Estimates from a network trained on simulations (not first-principles results):

Crystal; Space group; System; Theory; Result
triclinic Ba(SbF₆)F; No. 2; T = 300 K; ML-r²SCAN; κ_lat without phonon-isotope scattering 0.77 W m⁻¹ K⁻¹
monoclinic AgTlS₄; No. 13; T = 300 K; ML-r²SCAN; κ_lat without phonon-isotope scattering 0.60 W m⁻¹ K⁻¹
hexagonal ordered Mg₀.₇₅Zn₀.₂₅O; No. 187; T = 300 K; ML-r²SCAN; κ_lat without phonon-isotope scattering 25.0 W m⁻¹ K⁻¹
cubic Li₄Al₃Ge₃O₁₂Br; No. 218; T = 300 K; ML-r²SCAN; κ_lat without phonon-isotope scattering 7.5 W m⁻¹ K⁻¹
Sr45In2Bi7Sb14P11; C2; -; ML-r2SCAN+rVV10; direction-averaged phonon thermal conductivity of the isotopically pure crystal at room temperature from the Boltzmann transport equation with r2SCAN 0.70 W m⁻¹ K⁻¹
Sr2CeNpP4; P2/m; temperature: 300; ML-r2SCAN+rVV10; direction-averaged phonon thermal conductivity of the isotopically pure crystal at room temperature from the Boltzmann transport equation with r2SCAN 8.8 W m⁻¹ K⁻¹
RbAgZn2As2S6; I222; temperature: 300; ML-r²SCAN; direction-averaged phonon thermal conductivity of the isotopically pure crystal at room temperature from the Boltzmann transport equation with r2SCAN 0.62 W m⁻¹ K⁻¹
orthorhombic Mg₅VN₅; No. 57; -; ML-r²SCAN; direction-averaged phonon thermal conductivity of the isotopically pure crystal at room temperature from the Boltzmann transport equation with r2SCAN 6.4 W m⁻¹ K⁻¹
monoclinic SrZr₅O₁₁; No. 14; T = 300 K; ML-r²SCAN; κ_lat without phonon-isotope scattering 4.6 W m⁻¹ K⁻¹
NaAlSiO4; Pna21; at 300 K; ML-r²SCAN; κ_lat without phonon-isotope scattering 4.4 W m⁻¹ K⁻¹
trigonal Mg₂CdTe₃; No. 144; temperature: 300; ML-r²SCAN; direction-averaged phonon thermal conductivity of the isotopically pure crystal at room temperature from the Boltzmann transport equation with r2SCAN 4.3 W m⁻¹ K⁻¹
tetragonal ordered Sr₀.₅Ca₀.₅Te₀.₂Se₀.₄S₀.₄; No. 87; T = 300 K; ML-r2SCAN+rVV10; κ_lat without phonon-isotope scattering 4.8 W m⁻¹ K⁻¹
cubic Mg₆ZrS₈; No. 225; T = 300 K; ML-r²SCAN; κ_lat without phonon-isotope scattering 3.6 W m⁻¹ K⁻¹
rhombohedral ordered GeS₀.₇₅Se₀.₂₅; No. 160; T = 300 K; ML-r2SCAN+rVV10; κ_lat without phonon-isotope scattering 4.5 W m⁻¹ K⁻¹
orthorhombic LiBa₂NH₂; No. 62; T = 300 K; ML-r²SCAN; κ_lat without phonon-isotope scattering 2.08 W m⁻¹ K⁻¹
TiGeO4; P42212; at 300 K; ML-r2SCAN+U; κ_lat without phonon-isotope scattering 9.7 W m⁻¹ K⁻¹